# Neural-network predictions for materials that may not exist (not simulated directly)

MgY2ScSe4 (P2/m) | ML-r2SCAN+rVV10 | absorption cross section per particle volume (C_abs/V) for a small sphere immersed in water, 400 to 700 nm 28.3 μm²/μm³
Ti2Ag (I4/mmm) | ML-DFT-r2SCAN | absorption cross section per particle volume (C_abs/V) for a small sphere immersed in water, 400 to 700 nm 14.3 μm²/μm³
VCoRuO6 (P312) | ML-r2SCAN+U | absorption cross section per particle volume (C_abs/V) for a small sphere immersed in water, 400 to 700 nm 14.9 μm²/μm³
Y6WP2 (P-62m) | ML-r2SCAN+rVV10 | absorption cross section per particle volume (C_abs/V) for a small sphere immersed in water, 400 to 700 nm 17.1 μm²/μm³
Ce6P2NSe3 (C2/m) | ML-DFT-r2SCAN | absorption cross section per particle volume (C_abs/V) for a small sphere immersed in water, 400 to 700 nm 10.2 μm²/μm³
Hf3Mg2Au (P4/mmm) | ML-DFT-r2SCAN | absorption cross section per particle volume (C_abs/V) for a small sphere immersed in water, 400 to 700 nm 16.8 μm²/μm³
Zr2W3Si4 (Pnma) | ML-DFT-r2SCAN | absorption cross section per particle volume (C_abs/V) for a small sphere immersed in water, 400 to 700 nm 13.3 μm²/μm³
Ca3Cu2 (R-3) | ML-DFT-r2SCAN | absorption cross section per particle volume (C_abs/V) for a small sphere immersed in water, 400 to 700 nm 47.9 μm²/μm³
ZrW5V6 (Immm) | ML-DFT-r2SCAN | absorption cross section per particle volume (C_abs/V) for a small sphere immersed in water, 400 to 700 nm 11.0 μm²/μm³
NbNi2BC (P4/nmm) | ML-r2SCAN+rVV10 | absorption cross section per particle volume (C_abs/V) for a small sphere immersed in water, 400 to 700 nm 14.1 μm²/μm³
La2SiGePt2F2 (P4/nmm) | ML-DFT-r2SCAN | absorption cross section per particle volume (C_abs/V) for a small sphere immersed in water, 400 to 700 nm 17.4 μm²/μm³
CaSr3Sn12 (P4/mmm) | ML-DFT-r2SCAN | absorption cross section per particle volume (C_abs/V) for a small sphere immersed in water, 400 to 700 nm 10.1 μm²/μm³
Hf2GeSi (Amm2) | ML-DFT-r2SCAN | absorption cross section per particle volume (C_abs/V) for a small sphere immersed in water, 400 to 700 nm 14.0 μm²/μm³
Ba4Pt3Ge (Pmm2) | ML-DFT-r2SCAN | absorption cross section per particle volume (C_abs/V) for a small sphere immersed in water, 400 to 700 nm 15.9 μm²/μm³
BaZn2Au2 (P42/mnm) | ML-DFT-r2SCAN | absorption cross section per particle volume (C_abs/V) for a small sphere immersed in water, 400 to 700 nm 22.0 μm²/μm³
WMn2 (P-3m1) | ML-DFT-r2SCAN | absorption cross section per particle volume (C_abs/V) for a small sphere immersed in water, 400 to 700 nm 9.8 μm²/μm³
Ca2LaRu13C7 (P-62m) | ML-DFT-r2SCAN | absorption cross section per particle volume (C_abs/V) for a small sphere immersed in water, 400 to 700 nm 11.9 μm²/μm³
V6Cr5As (Immm) | ML-DFT-r2SCAN | absorption cross section per particle volume (C_abs/V) for a small sphere immersed in water, 400 to 700 nm 7.31 μm²/μm³
La3Ni4Zn7 (F-43m) | ML-DFT-r2SCAN | absorption cross section per particle volume (C_abs/V) for a small sphere immersed in water, 400 to 700 nm 16.1 μm²/μm³
ScPd2Ag (P4/mmm) | ML-DFT-r2SCAN | absorption cross section per particle volume (C_abs/V) for a small sphere immersed in water, 400 to 700 nm 10.7 μm²/μm³
Ca2PtAgZn (Imm2) | ML-DFT-r2SCAN | absorption cross section per particle volume (C_abs/V) for a small sphere immersed in water, 400 to 700 nm 30.3 μm²/μm³
ZrRh (I-43m) | ML-DFT-r2SCAN | absorption cross section per particle volume (C_abs/V) for a small sphere immersed in water, 400 to 700 nm 13.4 μm²/μm³
RhFeZnGe (F-43m) | ML-DFT-r2SCAN | absorption cross section per particle volume (C_abs/V) for a small sphere immersed in water, 400 to 700 nm 17.2 μm²/μm³
In6Os7Mg16 (Fm-3m) | ML-DFT-r2SCAN | absorption cross section per particle volume (C_abs/V) for a small sphere immersed in water, 400 to 700 nm 17.0 μm²/μm³
NbNiCu2 (Pmmn) | ML-DFT-r2SCAN | absorption cross section per particle volume (C_abs/V) for a small sphere immersed in water, 400 to 700 nm 10.5 μm²/μm³
InTa2S4 (Imm2) | ML-DFT-r2SCAN | absorption cross section per particle volume (C_abs/V) for a small sphere immersed in water, 400 to 700 nm 6.53 μm²/μm³
Mn2RhZn (P4/mmm) | ML-DFT-r2SCAN | absorption cross section per particle volume (C_abs/V) for a small sphere immersed in water, 400 to 700 nm 14.3 μm²/μm³
La3Zn4ZrN8 (R-3m) | ML-DFT-r2SCAN | absorption cross section per particle volume (C_abs/V) for a small sphere immersed in water, 400 to 700 nm 6.30 μm²/μm³
Mg4PdAg2Au (R-3m) | ML-DFT-r2SCAN | absorption cross section per particle volume (C_abs/V) for a small sphere immersed in water, 400 to 700 nm 16.9 μm²/μm³
MgSi2 (Immm) | ML-DFT-r2SCAN | absorption cross section per particle volume (C_abs/V) for a small sphere immersed in water, 400 to 700 nm 9.3 μm²/μm³
Sc2SnTe (R-3m) | ML-r2SCAN+rVV10 | absorption cross section per particle volume (C_abs/V) for a small sphere immersed in water, 400 to 700 nm 15.8 μm²/μm³
Zr13TaPdRh8 (C2/m) | ML-DFT-r2SCAN | absorption cross section per particle volume (C_abs/V) for a small sphere immersed in water, 400 to 700 nm 14.3 μm²/μm³